Learned estimates of DFT results for possibly hypothetical materials (not calculations).

Calculations on Al4Zn6CdSiAg2Te16 (Pmn21, #31) with ML-r2SCAN meta-GGA yield a total infrared intensity of 3627 km/mol.

Calculations on RbK4CuO2Se (P4/mmm, #123) with ML-r2SCAN+U yield a total infrared intensity of 1811 km/mol.

Calculations on Rb6SbPO8 (P4/mbm, #127) with ML-r2SCAN meta-GGA yield a total infrared intensity of 6699 km/mol.

Calculations on Sr2GaNbO6 (P-3) with ML-r2SCAN meta-GGA yield a total infrared intensity of 11485 km/mol.

Calculations on Cd2BaS3 (Imm2) with ML-r2SCAN meta-GGA yield a total infrared intensity of 1821 km/mol.

Calculations on Mg3NiBr8 (Pbca, #61) with ML-r2SCAN+rVV10 and r2SCAN yield a total infrared intensity of 1862 km/mol.

Calculations on Mg3CdS4 (P-43m) with ML-r2SCAN meta-GGA yield a total infrared intensity of 2818 km/mol.

With ML-r2SCAN meta-GGA, we obtain for Ca3B2N4 (P212121, #19) a total infrared intensity of 8336 km/mol.

Calculations on AcLaF6 (Pm-3m) with ML-r2SCAN meta-GGA yield a total infrared intensity of 2518 km/mol.

With ML-r2SCAN+U and HSE06, we obtain for V4ZnFeO12 (C2, #5) a total infrared intensity of 19733 km/mol.

Calculations on K3MoO3(VO4) (C2/m, #12) with ML-r2SCAN meta-GGA yield a total infrared intensity of 5992 km/mol.

With ML-r2SCAN+rVV10 and r2SCAN, we obtain for MgBr2 (R-3m, #166) a total infrared intensity of 591 km/mol.